Properties predicted by machine learning:

Q: What does ML-r²SCAN give for the monoclinic LaAu11Ga (2 0 -1) surface (C2/m)?
A: The work function φ is 4.7 eV.

Q: What does ML-r²SCAN give for the cubic MnFe3 (2 1 1) surface (Pm-3n)?
A: The work function φ is 4.2 eV.

Task: estimate the ML-r²SCAN+D4 result for the tetragonal Cu3NiS4 (1 0 2) surface (I-42m).
Answer: work function φ 5.9 eV

Q: What does ML-r²SCAN give for the (1 0 0) face of orthorhombic MgNi2O3(O2) (Cmcm)?
A: The work function φ is 5.2 eV.

Q: What does ML-r²SCAN give for the orthorhombic Tb2Co3Al5 (0 0 1) surface (Ibam)?
A: The work function φ is 3.6 eV.

Task: estimate the ML-r²SCAN result for the tetragonal Sc4PdGe7 (1 1 6) surface (I-4m2).
Answer: work function φ 4.2 eV

Q: What does ML-r²SCAN give for the (111) surface of Li7Mg3Ag14Ge9 (Pmmm)?
A: The work function φ is 3.9 eV.

Q: What does ML-PBEsol give for the hexagonal ZrZnP4Ru2 (11-22) surface (P-6m2)?
A: The work function φ is 4.6 eV.

Q: What does ML-r²SCAN+rVV10 give for the cubic CsTl8Br (1 1 0) surface (Fm-3m)?
A: The work function φ is 3.3 eV.

Q: What does ML-r²SCAN give for the hexagonal Sr4AlInSiSn (10-10) surface (P63mc)?
A: The work function φ is 2.5 eV.

Q: What does ML-r²SCAN+rVV10 give for the (01-11) face of trigonal Co2B (dicobalt boride) (P-3m1)?
A: The work function φ is 5.1 eV.

Q: What does ML-r²SCAN give for the tetragonal Lu5S4 (1 1 0) surface (I4/m)?
A: The work function φ is 2.7 eV.

Task: estimate the ML-r²SCAN result for the (010) surface of Mo2BeB (Amm2).
Answer: work function φ 4.3 eV

Q: What does ML-r²SCAN give for the rhombohedral AgPdAl2O4 (11-20) surface (R-3m)?
A: The work function φ is 4.8 eV.

Task: estimate the ML-r²SCAN result for the (11-22) surface of PdAg (P63/mmc).
Answer: work function φ 4.7 eV

Task: estimate the ML-r²SCAN result for the (1 0 0) face of orthorhombic PO (phosphorus monoxide) (Pnma).
Answer: work function φ 4.8 eV

Q: What does ML-r²SCAN give for the L10 VPt (0 0 1) surface?
A: The work function φ is 4.6 eV.

Task: estimate the ML-r²SCAN result for the tetragonal V2NiRh5 (1 0 2) surface (I4/mmm).
Answer: work function φ 4.6 eV

Task: estimate the ML-r²SCAN result for the hexagonal ScRh3P2 (10-10) surface (P6/mmm).
Answer: work function φ 4.3 eV

Task: estimate the ML-r²SCAN result for the (110) surface of Mg (Fm-3m).
Answer: work function φ 3.7 eV

Task: estimate the ML-r²SCAN result for the (001) surface of TaVCr (P4122).
Answer: work function φ 4.0 eV

Task: estimate the ML-r²SCAN result for the hexagonal Cu3Zn (11-22) surface (P-6m2).
Answer: work function φ 4.5 eV

Q: What does ML-r²SCAN give for the cubic Cu6PdSi (2 1 1) surface (Fm-3m)?
A: The work function φ is 4.6 eV.

Task: estimate the ML-r²SCAN result for the triclinic NiIrSe2 (1 0 0) surface (P-1).
Answer: work function φ 5.2 eV